Rough figures, taken from calculations and perturbed at random

α-quartz GeO2 in P3121, N_O-P_Ge complex / approximate HSE06 / binding energy of the +2 complex -1.35 eV
β-Ga2O3 in C2/m, Al on Ga's site next to Li on Ga's site / approximate HSE06 / binding energy (positive if they attract) (Fermi level at mid-gap) 0.05 eV
wurtzite GaN, complex of Fe substituting for Ga and Zn at a Ga site / approximate HSE06 / fixed-charge binding energy (q = 0) 0.41 eV
InGaZnO4 in P2/m, indium vacancy beside nitrogen replacing an oxygen atom, an ordered alloy / approximate HSE06 (remark: N_O–v_In(+4) may not be converged; N_O(+4) may not be converged; the host may rearrange around v_In(0)) / binding energy for N_O(+4) + v_In(0) → N_O–v_In(+4) 5.21 eV
silicon, indium in place of one silicon atom next to a silicon vacancy / approximate HSE06 / binding energy (positive if they attract) (In_Si(-1) + v_Si(+1) → In_Si–v_Si(0)) 2.7 eV
h-BN in P63/mmc, substitutional C on the B sublattice paired with a H atom at an interstitial site / approximate HSE06 / binding energy (positive if they attract) (Fermi level at mid-gap) 2.05 eV
HfZrO4 in Pc, complex of a Sr_Hf substitution and an O vacancy, an ordered alloy / approximate HSE06 / binding energy (positive if they attract) (Fermi level at mid-gap) 1.34 eV
litharge-type SnO, F_O substitution paired with gallium replacing a tin atom / approximate HSE06 / binding energy (positive if they attract) (between neutral defects) 1.25 eV
monoclinic HfO2, F_O-V_O complex / approximate HSE06 / stabilization energy of the pair in F_O(+1) + v_O(-1) → F_O–v_O(0) 0.28 eV
baddeleyite (ZrO2), single Ca atom replacing Zr adjacent to substitutional C on the O site / approximate HSE06 / energy lowering upon pairing, C_O(-2) + Ca_Zr(-2) → C_O–Ca_Zr(-4) -1.04 eV
4H-SiC, nearest-neighbor pair of a phosphorus atom occupying a carbon site and chlorine on the carbon site / approximate HSE06 / energy lowering upon pairing, Cl_C(-1) + P_C(+1) + e⁻ → Cl_C–P_C(-1) -0.05 eV
2H-AlN, Ca replacing an Al atom paired with Ge on the Al site / approximate HSE06 / complex binding energy, Ca_Al(0) + Ge_Al(+1) → Ca_Al–Ge_Al(+1) 0.3 eV
quartz (SiO2) in P3221, Sn_Si-H_i pair / approximate HSE06 / fixed-charge binding energy (q = 0) 1.08 eV
bixbyite In2O3, nearest-neighbor pair of Zn at an In site and a N_O substitution / approximate HSE06 / energy lowering upon pairing, N_O(+4) + Zn_In(0) → N_O–Zn_In(+4) 2.72 eV
β-Si3N4 in P63/m, complex of Al replacing a Si atom and C on the N site / approximate HSE06 / neutral complex dissociation energy 1.05 eV
zircon-type HfSiO4, 1NN complex of a single Al atom replacing Si with a vacancy left by a missing O atom / approximate HSE06 / equilibrium binding energy at the valence band's top 1.39 eV
Si2N2O in Cmc21, vacant N site next to a H interstitial / approximate HSE06 (remark: v_N–H_i(0) can rearrange into a lower defect; v_N–H_i can rearrange into a lower defect; v_N(0) can rearrange into a lower defect; v_N can rearrange into a lower defect) / binding energy (positive if they attract) (between neutral defects) 3.47 eV
hexagonal La2O3 in P-3m1, complex of strontium replacing a lanthanum atom and zirconium substituting for lanthanum / approximate HSE06 (remark: the host may rearrange around Sr_La–Zr_La(-1); a level of Zr_La(0) may be missing) / energy gain upon Sr_La(-1) + Zr_La(0) → Sr_La–Zr_La(-1) 0.23 eV
zinc-blende AlAs in F-43m, O on the As site next to Si replacing an Al atom / approximate HSE06 / energy released by the reaction O_As(+1) + Si_Al(+1) → O_As–Si_Al(+2) -0.7 eV
C in Fd-3m, interstitial C as a nearest neighbour of substitutional Be on the C site / approximate HSE06 (remark: Be_C–C_i(0) has rearranged away from the named sites) / complex binding energy for total charge 0 5.94 eV
cubic GaAs, B replacing a Ga atom paired with a missing As atom / approximate HSE06 (remark: B_Ga–v_As can rearrange into a lower defect; v_As can rearrange into a lower defect) / binding energy (positive if they attract) (B_Ga(0) + v_As(+3) → B_Ga–v_As(+3)) 0.22 eV
corundum (Al2O3), nearest-neighbor pair of lanthanum on the aluminum site and substitutional germanium on the aluminum sublattice / approximate HSE06 (remark: some electrons of Ge_Al–La_Al(-3) may be the host's own; some electrons of Ge_Al(-3) may be the host's own) / equilibrium binding energy at the conduction band's bottom 0.91 eV
rock-salt MgO, Na substituting for Mg immediately neighbouring Na on the Mg sublattice / approximate HSE06 / binding energy (positive if they attract) (between neutral defects) 0.55 eV
tetragonal SrTiO3, vacant strontium site beside substitutional aluminum on the titanium sublattice / approximate HSE06 (remark: sensitive to the host's soft mode; the perfect host can distort, which the reference lacks; the host may rearrange around Al_Ti–v_Sr(0); the host may rearrange around v_Sr(0)) / binding energy evaluated at the host's own trapped hole's level 0.29 eV